According to ML-r²SCAN, orthorhombic Cu2Ru3Al9 in Cmcm, #63 has a formation energy per atom of -0.56 eV atom⁻¹.
At the ML-r²SCAN level, rhombohedral Sc3O2Se2 in R-3m, #166 shows a bulk modulus B0 of 106 GPa.
At the ML-r²SCAN level, rhombohedral Y3Nb4Al7Ni4Pt4 in R-3m, #166 shows a shear modulus G of 81 GPa.
According to ML-r²SCAN with HSE06 band edges, a selenium-for-antimony substitution (SeSb) in orthorhombic zinc monoantimonide in Pbca, #61 (Δμ at the growth limit of lowest defect ΔHf) (remark: further charges may be stable) has a formation energy with the Fermi level at midgap of 1.44 eV.
At the ML-r²SCAN level, the (041) surface of CsDyCdTe3 in Cmcm shows an E_surf of 0.30 J/m2.
At the ML-r²SCAN level, monoclinic Rb2AuAlAg4 in Cc, #9 shows a bulk modulus B0 of 33.1 GPa.
According to ML-r²SCAN+rVV10 with HSE06 band edges, MgS(100) grown on Mg3BN3(10-10) has a hole barrier from the film into the substrate of -0.60 eV.
At the ML-r²SCAN+rVV10 level, TaP(101) on ZnO(11-20), lattice match 2 (remark: this method failed a lab check) shows a work of separation (WoS) of 1.90 J/m2.
According to ML-r²SCAN+rVV10 with HSE06 band edges, monolayer WSi2N4 on Cu(110) (remark: this method failed a lab check) has a Schottky barrier height for electrons of 0.46 eV.
According to ML-r²SCAN+rVV10, R-3c LaAlO3(01-12) on Pna21 BeSiN2(010) (remark: this method failed a lab check) has a work of separation (WoS) of 2.27 J/m2.
According to ML-HSE, orthorhombic Gd3O4Br in Cmcm, #63 has a predicted band gap Eg of 5.42 eV.
At the ML-r²SCAN with HSE06 band edges level, the RhSn2/AlN(10-10) interface (remark: this method failed a lab check) shows a Schottky barrier height for electrons of 2.93 eV.
According to ML-HSE, monoclinic NaSb2Se3Cl in P21/m, #11 has a predicted band gap Eg of 1.23 eV.
At the ML-HSE level, a bismuth vacancy defect (VBi) in rhombohedral bismuth telluride in R-3m, #166 (remark: further charges may be stable) shows an acceptor level (-/0) above Ev of 0.09 eV.
According to ML-RPBE, the (110) fcc gold surface has a RPBE adsorption energy of N of 2.63 eV.
According to ML-r²SCAN, a Be3La/ZrO2 stack (remark: a learned potential made the glass; this method failed a lab check) has an eWF of 3.57 eV.
According to ML-r²SCAN, hexagonal KTi2N3 in P63/mmc, #194 has a bulk modulus B0 of 166 GPa.
According to ML-HSE06 on a learned potential's paths, v_La migration in cubic La3InO6 in Ia-3, #206 (ion charge: 2, path: the easiest) has a migration energy of 1.76 eV.
According to ML-r²SCAN, Ta3Cr on amorphous HfO2 with 7 O/nm² between them (remark: a learned potential made the glass) has a rigid work of separation of 3.05 J/m2.
At the ML-r²SCAN+U and HSE06 level, triclinic SrFe3CuBi2O10 in P-1, #2 shows a static εr of 29.2.
According to ML-r²SCAN+rVV10, AuSn(10-10) on tetragonal BaTiO3(100), lattice match 3 (remark: this method failed a lab check) has a work of separation (WoS) of 0.71 J/m2.
According to ML-r²SCAN with HSE06's shift, amorphous 50.6BaO-28.9SiO2-10.8Al2O3-9.6La2O3 (mol%) (remark: a learned potential made the glass; this method failed a lab check) has a predicted E_Tauc of 5.45 eV.
At the ML-r²SCAN level, Li6YbEuSb4 in P-3m1 shows a predicted band gap Eg of 0.00 eV.
According to ML-r²SCAN, the (001) surface of Li2MnCrFe2GePd in P2/m has a work function Φ of 3.10 eV.
According to ML-r²SCAN+rVV10, monoclinic Sc2GeTe in Cm, #8 has a bulk modulus B0 of 72 GPa.
At the ML-r²SCAN level, tetragonal RhMnAu4 in P4/mmm, #123 shows a bulk modulus B0 of 157 GPa.
At the ML-r²SCAN level, trigonal Ca3SrNb2O9 in P-3m1, #164 shows a CBM effective mass of 0.98 m_e.
At the ML model of a dielectric-dependent hybrid with spin–orbit coupling level, β-Al1.5In0.25Ga0.25O3/β-Al0.75In0.25GaO3 on β-Al0.75Ga1.25O3(001) (remark: this method failed a lab check) shows an electron barrier from the first layer into the second layer of -0.46 eV.
According to ML-r²SCAN+rVV10, Pt(111) on MoSi2(101) (molybdenum disilicide structure) (remark: this method failed a lab check) has an interfacial cleavage energy of 4.50 J/m2.
At the ML-r²SCAN+rVV10 level, the (210) tetragonal Mg4CdSe5 surface in I-4, #82 shows an ionization energy of 6.40 eV.
At the ML-r²SCAN+rVV10 level, the (20-1) monoclinic AuTi2Se6 surface in C2/m, #12 shows a work function Φ of 5.62 eV.
At the ML-r²SCAN+rVV10 level, 1L SnSe in contact with Cu(110) shows an unrelaxed W_sep of 1.56 J/m2.